Task: estimate the ML-r2SCAN result for amorphous W54B27Co11Si8 (remark: a learned potential made the glass).
Answer: mean coordination number 11.6

Q: What does ML-r2SCAN+U shifted to the HSE06 gap give for LiCrSiO4 [P4_122]?
A: The coefficient of direct absorption for 589 nm light is 0.0 per μm.

Task: estimate the ML-r2SCAN result for the Pd-Pt-Zn compound Pd5Pt4Zn [Pmmm].
Answer: interband ε2 at 2 eV 18.6

Q: What does ML-r2SCAN give for zirconium titanium nitride (Zr4Ti5N9) [Pm]?
A: The mass density is 6.21 g/cm³.